Estimates, from a fitted model

Each compound, then its ML-estimated formation enthalpy [eV/atom]
Mo0.79Ta0.21: -0.12
SnBi2O4: -1.43
Pnma Te0.15Sb2Se2.85: -0.24
NbAl0.8Cu1.2: -0.27
NaB: 0.03
CuV: 0.05
Rh2AgGe: -0.32
Te0.84Se0.16: -0.04